A fitted model's guesses for possibly hypothetical materials (not calculations).

Crystal; Symmetry; Case; Theory; Remark; Result
K2NaAlO3; Cmme, orthorhombic; Na vacancy hopping, ion charge: 2, path: the easiest; ML-r²SCAN on a learned potential's paths; -; diffusion barrier 0.7 eV
lead (111)/bismite-type bismuth oxide (010) interface; -; -; ML-r²SCAN+rVV10 with HSE06 band edges; -; n-type barrier height 1.1 eV
BiNbO4; Cmc2_1, orthorhombic; -; ML-r²SCAN; without LO-TO splitting; highest optical phonon frequency at Γ 878 cm^-1
Re7Mo14P3W9; C2/m, monoclinic; -; ML-r²SCAN; -; plasma frequency 3.6 eV
Al3Ga/amorphous hafnium oxide; -; -; ML-r²SCAN; a learned potential made the glass; unrelaxed W_sep 2.0 J/m^2
BiVSiO6; P2_1/c, monoclinic; (001) surface, from the bulk band edges; ML-HSE06; -; ionization potential 8.3 eV
Y3MgAl8; P3m1, trigonal; -; ML-r²SCAN; -; formation energy per atom -0.4 eV atom⁻¹
La4AgTe3; Pm-3m, cubic; -; ML-r²SCAN; -; estimated band gap 0.0 eV
P63/mmc InSe(0001) on Im-3m Mo(110); -; -; ML-r²SCAN+rVV10; this method failed a lab check; work of separation W_sep 1.8 J/m^2
amorphous Ge0.61Al0.39O1.805; -; -; ML-r²SCAN; a learned potential made the glass; low-frequency dielectric constant 7.4
Cr3Ag2Sn4; Fdd2, orthorhombic; (310) surface; ML-r²SCAN; -; surface energy per unit area 0.8 J/m^2
Sr3InN3; C2, monoclinic; -; ML-HSE06; -; formation energy per atom -0.4 eV atom⁻¹